LiRbPdSe2 [Imm2] | ML-r2SCAN+rVV10 shifted to the HSE06 gap | refractive index at long wavelengths: 2.52
Sr2HoReO6 [Fm-3m] | ML-DFT-r2SCAN | zero point energy: 53.2 meV/atom
PtZnNa<sub>2</sub>O<sub>4</sub> [P2/m] | ML-r2SCAN with spin–orbit coupling | valence spin splitting: 0.00 meV
BaLiAuSe2 [Cmme] | ML-r2SCAN+rVV10 | electron density of states mass: 0.60 m_e
CaN<sub>2</sub>H<sub>4</sub> [P2<sub>1</sub>/c] | ML-DFT-r2SCAN | vibrational free energy (50 K): 191.3 meV/atom
P6<sub>3</sub>/mmc MoTe<sub>2</sub>(0001) on R-3c LaAlO<sub>3</sub>(0001) | ML-r2SCAN+rVV10 | interface dipole: 0.17 eV
Co<sub>2</sub>Ti<sub>3</sub> [P4/mmm] | ML-DFT-r2SCAN | bulk over shear modulus: 1.86
Pa2TeO8 [C2/m] | ML-r2SCAN with spin–orbit coupling | conduction spin splitting: 0.0 meV
Be<sub>2</sub>Ge<sub>2</sub>As<sub>3</sub>P [C2], substitutional Al on the Ge site | ML-r2SCAN with HSE06 band edges (remark: further charges may be stable) | transition level below conduction band (0/-1): 1.29 eV
GaZnBa<sub>2</sub> [Fm-3m] | ML-DFT-r2SCAN | interband ε2 (5 eV): 3.66
BiLi<sub>5</sub>O [Pnma] | ML-r2SCAN+rVV10 | minimum lattice thermal conductivity: 0.89 W/(m K)
CuGa2AsSe2 [I-4m2], As vacancy, in the growth that favours it most | ML-r2SCAN with HSE06 band edges (remark: further charges may be stable) | formation energy with Fermi level at valence band top (charge -1): 3.00 eV
Pm-3m TlCl(110)/P2<sub>1</sub>2<sub>1</sub>2<sub>1</sub> GeF<sub>2</sub>(100) stack | ML-r2SCAN+rVV10 with HSE06 band edges | conduction offset (film less substrate): -2.04 eV
RuZn<sub>2</sub>Ta<sub>3</sub> [Imma] | ML-DFT-r2SCAN | sunlight absorbed by an opaque piece: 40.5 %
Ga<sub>7</sub>CoN<sub>8</sub> [Cm] | ML-r2SCAN shifted to the HSE06 gap | birefringence at 589 nm: 0.174
Ca3GaFeSn2W2 [R-3m] | ML-DFT-r2SCAN | least unscreened plasma energy over polarisations: 1.44 eV
SnCdCa<sub>2</sub>S<sub>4</sub> [Pc] | ML-r2SCAN+rVV10 | density: 3.65 g/cm³
Ti<sub>3</sub>CsSe<sub>4</sub> [P3m1] | ML-DFT-r2SCAN | bulk over shear modulus: 1.58
K2Nb2GePt5 [P4/n] | ML-DFT-r2SCAN | interband ε2 (0.5 eV): 34.5
AlZnAgS<sub>3</sub> [Cm] | ML-DFT-r2SCAN | electron polaron binding: 25 meV
FrAuNpSe3 [Cmcm] | ML-r2SCAN+rVV10 | hole density of states mass: 2.06 m_e
PtMgO<sub>3</sub> [R-3] | ML-DFT-HSE06 | magnetic moment: 0.000 μB/atom
GeAsSe [Pnna], temp. 300 K | ML-DFT-r2SCAN | median lifetime (heat carriers): 26.9 ps
BiNb [Pmma] | ML-r2SCAN+rVV10 | width of hyperbolic range: 0.000 eV